Machine-learning estimates, not calculations

{"formula": "monoclinic Pt3Si(11-1) covered by cubic ScSe(100)", "xc": "ML-predicted r2SCAN+rVV10", "separation work [J/m²]": 2.5}